Values estimated by a neural network for known or invented materials (not calculations).

When RuIr3In4 in Im-3m is calculated with ML-r2SCAN+rVV10, the shear modulus is 88 GPa. We ran ML-r2SCAN on a neutral oxygen vacancy in Tb₂PbO₂ in I4/mmm, no. 139 (O-rich) and found that its formation energy is 6.28 eV. We ran ML-r2SCAN on a (210) slab of thallium gallium diselenide (TlGaSe₂) in I4/mcm, no. 140 and found that its ionization energy is 5.34 eV. When monolayer WS₂/Ta(111) is calculated with ML-r2SCAN+rVV10 with HSE06 band edges (remark: this method failed a lab check), the electron barrier is 0.62 eV.